Estimated by a model fitted to DFT

Formula; Functional; Remark; Ideal work of separation [J/m²]
LaRh2 (110) on top of V6Si5 (011); ML-r2SCAN+rVV10; -; 3.7
CoAl (110) bonded to TiO2 (100) (rutile type); ML-r2SCAN+rVV10; this method failed a lab check: a work of adhesion's change between two substrates; 1.2
Y2BiO2 (001) on top of Rh (110); ML-r2SCAN+rVV10; -; 3.4
SrPd2 (111) on top of Sm (0001); ML-r2SCAN+rVV10; -; 2.1
TaRu (111) on top of Pt2Si (101); ML-r2SCAN+rVV10; -; 3.8
SrSn (010) on top of Mo (111); ML-r2SCAN+rVV10; -; 1.7
C2/m CuAl(11-2) on Fm-3m TbTe(100); ML-r2SCAN+rVV10; -; 1.3
Cu2CdSnTe4 (001) on top of ZnIn2Te4 (100); ML-r2SCAN+rVV10; -; 0.4